ML-r2SCAN+rVV10 with HSE06 band edges predicts that Nd on Zn's site in Zn2Ge2As3P [C2] (remark: further charges may be stable; 4f levels left out) has a donor level (+1/0) above E$_{v}$ of 1.25 eV.